Estimates, from a fitted model

Columns: ML-estimated volume per atom [Å³]; ML-estimated thermal conductivity [W/(m K)]
La4Se3N2 (C2/c): 25 2.2
H5NiC8Sn2O3: 13.4 2.6
Ba2.85ErSr0.15Mn2O9: 14.1 1.5
Cu3Sb: 14.8 39
K2Mn2Se3O12: 14.8 1.8
Tl3AuO2: 22 1.2
CoNi5: 10.9 140
Sn2Tl6Zn: 27 19